Estimates, from a fitted model

For each compound: ML-estimated room-temperature thermal conductivity [W/mK]; ML-estimated bulk modulus [GPa]
GaSiTe3, 1.06, 32.9
Cr2KO8Pr (No. 15), 2.50, 56
Be2La2Sb4Sr, 1.53, 54
AsBe, 12.6, 87
Y1.88Pr0.12O3, 6.6, 146
Cs0.08Cu0.92AgS (No. 36), 0.321, 54
Cu2Ho6Mn (No. 189), 2.01, 54
ZnSnP0.8As1.2, 3.00, 66
CuCr1.54Sn0.46S4, 1.56, 86
NiPt4Si3, 16.0, 214
Be3CaCd2O12Ti3 (No. 14), 1.95, 159
As6Ni7Sb2, 27.1, 117
Ga2Sb6Sr5 (No. 55), 1.13, 40.1
MgMo2N4, 13.6, 183
GaLi5S4, 3.97, 43.1
S3Sb4Zr3, 7.8, 79